Learned estimates of DFT results for possibly hypothetical materials (not first-principles results).

ML-r2SCAN meta-GGA run on Zr2Ge3Si (space group C2221), neutral Zr vacancy, Zr-rich finished: ΔEf = 4.2 eV
ML-r2SCAN meta-GGA run on Zr3Cu2Al intermetallic (space group #123), neutral Al monovacancy, Al-rich finished: ΔEf = 2.6 eV
ML-r2SCAN meta-GGA run on Li2MoS4 (lithium molybdenum sulfide) (space group #62), neutral S monovacancy, S-rich finished: ΔEf = 2.2 eV
ML-r2SCAN meta-GGA run on RbNa2AsO4 (space group #121), neutral Na monovacancy, Na-rich finished: ΔEf = 4.9 eV
ML-r2SCAN meta-GGA run on ScFeS2 (space group P3m1), neutral Fe vacancy, Fe-rich finished: ΔEf = -0.1 eV
ML-r2SCAN+rVV10 run on W5RhSn2 (space group I4/mcm), neutral Sn vacancy, Sn-rich finished: ΔEf = 1.2 eV
ML-r2SCAN meta-GGA run on SrPb2(SO4)3 (space group #1), neutral O monovacancy, O-rich finished: ΔEf = 2.7 eV
ML-r2SCAN meta-GGA run on C49 hafnium digermanide, neutral Hf monovacancy, Hf-rich finished: ΔEf = 2.4 eV
ML-r2SCAN meta-GGA run on Ba2Ca3Te5 (space group P212121), neutral Ca vacancy, Ca-rich finished: ΔEf = 5.3 eV
ML-r2SCAN meta-GGA run on calcium selenite (space group #62), neutral O monovacancy, O-rich finished: ΔEf = 3.0 eV
ML-r2SCAN meta-GGA run on RbCoO (rubidium cobalt oxide) (space group #139), neutral Co monovacancy, Co-rich finished: ΔEf = 0.8 eV
ML-r2SCAN+rVV10 run on Cs3Mn2Cr6Se11 (space group P21/m), neutral Cr vacancy, Cr-rich finished: ΔEf = 1.8 eV
ML-r2SCAN meta-GGA run on lanthanum indate (space group #185), neutral La monovacancy, La-rich finished: ΔEf = 14.1 eV
ML-r2SCAN meta-GGA run on NaCa3AsSe3 (space group #217), neutral Se monovacancy, Se-rich finished: ΔEf = 4.2 eV
ML-r2SCAN meta-GGA run on ordered Mg0.5Zn0.5O (space group #166), neutral O monovacancy, O-rich finished: ΔEf = 5.5 eV
ML-r2SCAN meta-GGA run on ZrB12 (space group Fm-3m), neutral B vacancy, B-rich finished: ΔEf = 2.8 eV
ML-r2SCAN+rVV10 run on HfMo2O6 (space group P21/c), neutral O vacancy, O-rich finished: ΔEf = 5.1 eV
ML-r2SCAN meta-GGA run on Pd2PtAg2Au2 intermetallic (space group #12), neutral Ag monovacancy, Ag-rich finished: ΔEf = 1.0 eV
ML-r2SCAN meta-GGA run on LaMo6Sb8 (lanthanum molybdenum antimonide) (space group #148), neutral Sb monovacancy, Sb-rich finished: ΔEf = 2.1 eV
ML-r2SCAN meta-GGA run on CaTi2O5 (space group Pbam), neutral O vacancy, O-rich finished: ΔEf = 5.4 eV
ML-r2SCAN meta-GGA run on Zr2PtSi (zirconium platinum silicide) (space group #38), neutral Pt monovacancy, Pt-rich finished: ΔEf = 3.4 eV
ML-r2SCAN meta-GGA run on Zr4GaN2 (space group P63/mmc), neutral N vacancy, N-rich finished: ΔEf = 4.5 eV
ML-r2SCAN meta-GGA run on MoPt9Al2 intermetallic (space group #123), neutral Mo monovacancy, Mo-rich finished: ΔEf = 0.5 eV
ML-r2SCAN meta-GGA run on Li2ScIn2 intermetallic (space group #166), neutral In monovacancy, In-rich finished: ΔEf = 1.7 eV
ML-r2SCAN meta-GGA run on Cd3FeN2 (cadmium iron nitride) (space group #194), neutral N monovacancy, N-rich finished: ΔEf = 0.8 eV
ML-r2SCAN meta-GGA run on Sr3La3N5 (strontium lanthanum nitride) (space group #15), neutral N monovacancy, N-rich finished: ΔEf = 1.9 eV
ML-r2SCAN meta-GGA run on Na5W4AsO16 (space group #2), neutral O monovacancy, O-rich finished: ΔEf = 4.0 eV
ML-r2SCAN meta-GGA run on K5Sn3Bi4Hf4O24 (space group #215), neutral O monovacancy, O-rich finished: ΔEf = 0.9 eV
ML-r2SCAN meta-GGA run on Ca2Pd2O5 (calcium palladium oxide) (space group #55), neutral Pd monovacancy, Pd-rich finished: ΔEf = 2.7 eV
ML-r2SCAN+U run on PtAu2CrO6 (platinum gold chromium oxide) (space group #74), neutral Cr monovacancy, Cr-rich finished: ΔEf = 7.7 eV
ML-r2SCAN+rVV10 run on C9H16N3O2P (space group #4), neutral H monovacancy, H-rich finished: ΔEf = 1.6 eV
ML-r2SCAN+rVV10 run on GaNbTeO5(TeO3) (space group Pca21), neutral O vacancy, O-rich finished: ΔEf = 3.3 eV